# Surrogate-model predictions (not simulated directly)

Compound; Space group; Theory; Birefringence
tetragonal ordered Mg0.2Cd0.8Se; I-4; ML-DFT-r2SCAN; 0.003
monoclinic ZnSb2F12 (zinc hexafluoroantimonate); C2; ML-r2SCAN and r2SCAN+rVV10; 0.007